{"compound": "hexagonal AuSn(10-11)/cubic YbHg(110)", "method": "ML-r²SCAN+rVV10", "remark": "this method failed a lab check", "interfacial work of separation [J m-2]": 2.0}